These calculated values have been blurred a little, so none is exact

approximate HSE06 predicts that S on O's site next to Si on Hf's site in monoclinic HfO2 (space group P21/c) (remark: the host may rearrange around S_O–Si_Hf(+8); S_O–Si_Hf(+8) may not be converged; S_O–Si_Hf(+4) has rearranged away from the named sites; a level of S_O–Si_Hf may be missing) has a +8/+4 thermodynamic level (from VBM) of 0.09 eV.